Machine-learning estimates, not calculations

- Hf1 O2 (Pca21), As dopant on a Hf site paired with a Mg dopant on a Hf site (As_Hf–Mg_Hf): estimated hybrid DFT (HSE06) (remark: shallow levels aren't counted) transition level ε(−/3−) measured down from the CBM 2.41 eV
- 4H-SiC (P63mc), Ge on C's site next to interstitial Na: ML-estimated hybrid DFT (HSE06) Eb for Ge_C^{0} + Na_i^{+} ⇌ (Ge_C-Na_i)^{+} (isolated defects minus complex) 0.28 eV